# Surrogate-model predictions for known or invented materials

When Ba1 Ca1 F4 in No. 138 is calculated with ML-r2SCAN meta-GGA, the high-frequency dielectric constant is 2.3.
We ran ML-r2SCAN meta-GGA on a (130)-oriented surface of Co1 Cr3 O1 in No. 63 and found that its electron work function is 4.1 eV.
When a (01-12)-oriented surface of Cl6 Mg1 Rb4 in No. 167 (from the bulk band edges) is calculated with ML-HSE06 hybrid DFT, the ionization potential (IP) is 6.4 eV.
When a (110)-oriented surface of C4 La2 Sr2 V1 in No. 99 is calculated with ML-RPBE, the E_ads of H2O (RPBE) is -0.7 eV.
When a (10-2)-oriented surface of Ga2 Ni1 Y2 in No. 12 is calculated with ML-r2SCAN meta-GGA, the energy of hydrogen adsorption with the regularized-restored SCAN (r²SCAN) functional is -0.9 eV.
We ran ML-r2SCAN with HSE06's shift on amorphous Hf57Si43 oxide (remark: a learned potential made the glass; this method failed a lab check) and found that its predicted Eg (Tauc) is 5.9 eV.
We ran ML-r2SCAN+rVV10 on Pt2 Rh1 S6 in No. 12 and found that its predicted energy band gap is 0.0 eV.
We ran ML-r2SCAN meta-GGA on a-Al0.69Si0.31O1.419N0.158 (remark: a learned potential made the glass) and found that its predicted electronic gap counting tail states is 3.7 eV.
When the (011) surface of CaIrO3 in Cmcm is calculated with ML-r2SCAN meta-GGA, the electron work function is 5.0 eV.
We ran ML-RPBE on the (10-13) surface of Ga5N4 in P3m1 and found that its RPBE-calculated hydrogen adsorption energy ΔE_H* is -0.7 eV.
When SiGe(110) contacted by Cu3Se2 is calculated with ML-r2SCAN meta-GGA, the areal energy density of the interface is 0.4 J/m2.
When a (110)-oriented surface of Ba2 Ca3 Ge2 N6 in No. 15 is calculated with ML-r2SCAN meta-GGA, the ionization potential (IP) is 2.5 eV.
We ran ML-r2SCAN+rVV10 on the ZrTe(10-10) (P-6m2)/RuSi(100) (P2_13) interface (remark: this method failed a lab check) and found that its work of interfacial separation is 1.3 J/m2.
We ran ML-r2SCAN+rVV10 with HSE06 band edges on a substitutional Bi impurity at the Pb site (BiPb) in lead(II) telluride in No. 225 (remark: further charges may be stable) and found that its (+/0) CTL above the VBM is 1.1 eV.
We ran ML-HSE06 hybrid DFT on a substitutional Sn impurity at the O site (SnO) in germanium(II) oxide in No. 29 (remark: further charges may be stable) and found that its (0/−) CTL above the VBM is 1.2 eV.
When a (20-1)-oriented surface of As1 Sb2 Te2 in No. 12 is calculated with ML-r2SCAN+rVV10, the ionization potential (IP) is 4.4 eV.